crystal  theory  interface energy per unit area [J/m2]
IrGa contact on Ga2AsP (110)  ML-r2SCAN meta-GGA  0.76
HfN contact on BeTe (001)  ML-r2SCAN meta-GGA  0.65
TaS2 contact on InP (001)  ML-r2SCAN meta-GGA  0.33
MgRh contact on Si (110), with segregated Y  ML-r2SCAN meta-GGA  -1.18
NbB contact on GaN (0001)  ML-r2SCAN meta-GGA  1.59
Hf2Au contact on InAs (001)  ML-r2SCAN meta-GGA  0.15
TiRh3 on 6H-SiC(000-1)  ML-r2SCAN meta-GGA  0.80
V3B2 contact on N-terminated diamond (001)  ML-r2SCAN meta-GGA  2.62